Machine-learning estimates, not calculations

compound; theory; ideal work of separation (W_sep) [J/m^2]
NbO(100) (Pm-3m) on top of Cd(0001) (P63/mmc); ML-r2SCAN+rVV10; 2
RbTmS2(10-14) (R-3m) on top of Ca2AsI(0001) (R-3m); ML-r2SCAN+rVV10; 0.3